Estimates for ideal, clean interfaces

surrogate r²SCAN+rVV10 predicts that the HfSi2(001)/cubic La(110) interface has a W_sep of 2.59 J/m2.
surrogate r²SCAN+rVV10 predicts that P3221 SiO2(10-11) on Fm-3m NaH(100) has a W_sep of 2.06 J/m2.